These calculated values have been blurred a little, so none is exact

Formula & Symmetry & Case & Theory & Remark & Result \\
\hline
wurtzite GaN & P63mc & nearest-neighbor pair of a F interstitial and interstitial F & approximate HSE06 & the host may rearrange around F_i–F_i(0); F_i can rearrange into a lower defect & binding energy in the neutral charge state 2.09 eV \\
HfO2 & Pca21 & Sc occupying one Hf site paired with a single Al atom replacing Hf at nearest-neighbour distance & approximate HSE06 & - & binding energy (positive if they attract) (Fermi level at mid-gap) 0.21 eV \\